Rough figures, taken from calculations and perturbed at random

Task: estimate the approximate HSE06 result for the nearest-neighbour configuration of a vacancy left by a missing O atom and a single Y vacancy in cubic Y2O3 (remark: the host may rearrange around v_O–v_Y(+2)).
Answer: depth of the +2/-1 level below the CBM 4.38 eV

Task: estimate the approximate HSE06 result for the Cl_C-P_C complex in 4H-SiC.
Answer: E_C − ε(+2/+1) 0.69 eV

Q: What does approximate HSE06 give for F on O's site next to a vacancy of Ga in β-Ga2O3?
A: The +1/0 thermodynamic level below the CBM is 3.01 eV.

Task: estimate the approximate HSE06 result for one Se atom in place of a host Si atom directly beside the Sn_Si substitutional defect in diamond cubic Si (Fd-3m).
Answer: +1/0 thermodynamic level below the CBM -0.28 eV

Q: What does approximate HSE06 give for the F_O substitutional defect next to Ga at a site normally held by Hf in HfZrO4 (Pc) (an ordered alloy) (remark: the host may rearrange around F_O–Ga_Hf(-2))?
A: The transition level below conduction band (0/-2) is 0.55 eV.

Task: estimate the approximate HSE06 result for the 1NN complex of the H_i defect with Ge substituting for Al in w-AlN.
Answer: CBM-referenced depth of ε(0/-2) 0.5 eV

Task: estimate the approximate HSE06 result for Ge at a site normally held by Al paired with Ga on the Al sublattice at nearest-neighbour distance in α-Al2O3 (R-3c) (remark: some electrons of Ga_Al–Ge_Al(-3) may be the host's own).
Answer: depth of the -1/-3 level below the CBM 0.25 eV

Task: estimate the approximate HSE06 result for the Si_Zr-F_i complex in m-ZrO2 (remark: Si_Zr–F_i(+1) can rearrange into a lower defect; Si_Zr–F_i can rearrange into a lower defect; the host may rearrange around Si_Zr–F_i(+1); the host may rearrange around Si_Zr–F_i(+2)).
Answer: +2/+1 transition level relative to the CBM (downward) 4.35 eV

Q: What does approximate HSE06 give for Nb replacing a Sn atom paired with the Sn vacancy in rutile SnO2 (remark: Nb_Sn–v_Sn(+1) can rearrange into a lower defect; the host may rearrange around Nb_Sn–v_Sn(+1); the host may rearrange around Nb_Sn–v_Sn(0); Nb_Sn–v_Sn can rearrange into a lower defect)?
A: The +1/0 thermodynamic level below the CBM is 1.68 eV.

Task: estimate the approximate HSE06 result for Ga on Mg's site next to N on O's site in rock-salt MgO.
Answer: 0/-2 thermodynamic level below the CBM 0.41 eV

Task: estimate the approximate HSE06 result for N in place of one Se atom next to O on the Se site in 2H-WSe2.
Answer: charge transition level (0/-1) below the conduction band minimum 1.19 eV

Task: estimate the approximate HSE06 result for a single Zn atom replacing In with a vacancy on the In sublattice as its nearest neighbour in bixbyite In2O3 (remark: the host may rearrange around Zn_In–v_In(+1); the host may rearrange around Zn_In–v_In(0)).
Answer: depth of the +1/0 level below the CBM 2.05 eV